Estimated by a model fitted to DFT

estimated r2SCAN+rVV10 gives YOF(0001) (R-3m) deposited on TlErS2(0001) (R-3m) a work of separation W_sep of 0.21 J m-2.
estimated r2SCAN+rVV10 gives CaSnO3(0001) (R-3) deposited on La4Ti3O12(01-12) (R-3) a work of separation W_sep of 2.02 J m-2.
estimated r2SCAN+rVV10 gives HfPdSn(110) (F-43m) deposited on Cu2SnS3(010) (Cc) a work of separation W_sep of 2.32 J m-2.
estimated r2SCAN+rVV10 gives KBr(100) (Fm-3m) deposited on Bi12GeO20(100) (I23) a work of separation W_sep of 0.44 J m-2.
estimated r2SCAN+rVV10 predicts that Pd(110) (Fm-3m) deposited on Nb2Se3(10-1) (P2_1/m) has a work of separation W_sep of 1.76 J m-2.
estimated r2SCAN+rVV10 predicts that PdGe(111) (Pnma) deposited on PdSi(111) (Pnma) has a work of separation W_sep of 2.55 J m-2.
estimated r2SCAN+rVV10 predicts that V-ended A15-type V3Si(001) covered by NiAl(110) (remark: this method has passed no lab check, and failed one on pairs that react) has a work of separation W_sep of 3.23 J m-2.
estimated r2SCAN+rVV10 gives I4/mcm Nb5Si3(101) on P4/mbm Hf3Ge2(110) a work of separation W_sep of 4.3 J m-2.